ML estimates for known or invented materials (not calculations)

When Sn₂P₂Se₆ in R3̄ is calculated with ML-HSE06+D3, the predicted VBM–CBM gap is 1.40 eV.